cubic Rb3PS4 (I-43m)
functional: ML-r²SCAN + spin-orbit coupling
spin-splitting energy ΔE (VB): 0.00 meV

C12H12N2O8Ge (P-1)
functional: ML-r²SCAN + spin-orbit coupling
spin-splitting energy ΔE (VB): 0.00 meV